Estimates, from a fitted model

CrFeO4's room-temperature ML-estimated elastic stiffness constant C11 is 228 GPa. RbB15 (rubidium boride)'s room-temperature ML-estimated band gap is 1.1 eV.